Machine-learning estimates, not calculations

SiC (P63mc), O migration by the vacancy mechanism, 4H, on Si's site, paired with a vacancy of Si, charge +1; ML-estimated HSE06; migration barrier: 7.55 eV
zirconium(IV) oxide (ZrO₂) (P4₂/nmc, No. 137), Bᵢ migration, tetragonal, q = -1; ML-HSE06; migration barrier: 1.68 eV
elemental silicon (Si) (Fd-3m, No. 227), vacancy-assisted diffusion of substitutional Y on Si sites, diamond-cubic, q = -2; estimated r2SCAN; migration barrier: 2.46 eV
aluminum(III) oxide (Al₂O₃) (R-3c, No. 167), Feᵢ migration, corundum, q = 0; surrogate r2SCAN; migration barrier: 2.17 eV
nickel disilicide (NiSi₂) (Fm-3m, No. 225), vacancy-assisted diffusion of substitutional Be on Si sites, fluorite-type; ML-predicted r2SCAN; migration barrier: 1.58 eV
titanium(IV) oxide (TiO₂) (I4₁/amd, No. 141), Gaᵢ migration, anatase, q = +1; estimated HSE06; migration barrier: 0.92 eV
trisilicon tetranitride (Si₃N₄) (P6₃/m, No. 176), Bᵢ migration, β-phase, q = 0; ML-r2SCAN; migration barrier: 1.04 eV
cadmium(II) telluride (CdTe) (F-43m, No. 216), Taᵢ migration, zinc-blende, q = 0; ML-r2SCAN; migration barrier: 1 eV
boron monoarsenide (BAs) (F-43m, No. 216), Hᵢ migration, zinc-blende, q = -1; ML-r2SCAN; migration barrier: 0.97 eV
germanium(IV) oxide (GeO₂) (P4₂/mnm, No. 136), Ptᵢ migration, rutile, q = +2; ML-r2SCAN; migration barrier: 1.19 eV
hafnium(IV) oxide (HfO₂) (Pca2₁, No. 29), Mnᵢ migration, polar orthorhombic, q = +4; ML-predicted r2SCAN; migration barrier: 2.93 eV
gallium monophosphide (GaP) (F-43m, No. 216), vacancy-assisted diffusion of substitutional C on Ga sites, zinc-blende, q = -2; ML-HSE06; migration barrier: 2.83 eV
tin(IV) oxide (SnO₂) (P4₂/mnm, No. 136), Cᵢ migration, rutile, q = 0; surrogate r2SCAN; migration barrier: 1.77 eV
magnesium monoxide (MgO) (Fm-3m, No. 225), vacancy-assisted diffusion of substitutional B on Mg sites, rock-salt, q = -1; ML-HSE06; migration barrier: 2.11 eV
AlAs (F-43m), Nb migration by the vacancy mechanism, zinc-blende, on Al's site, paired with a vacancy of Al, charge -2; estimated HSE06; migration barrier: 2.22 eV
disilicon dinitride oxide (Si₂N₂O) (Cmc2₁, No. 36), Ruᵢ migration, orthorhombic, q = +3; ML-estimated r2SCAN; migration barrier: 1 eV
cobalt disilicide (CoSi₂) (Fm-3m, No. 225), vacancy-assisted diffusion of substitutional As on Si sites, fluorite-type; ML-estimated r2SCAN; migration barrier: 1.9 eV
hafnium zirconate (HfZrO₄) (Pc, No. 7), Crᵢ migration, ordered ferroelectric, q = +3; ML-r2SCAN; migration barrier: 2.39 eV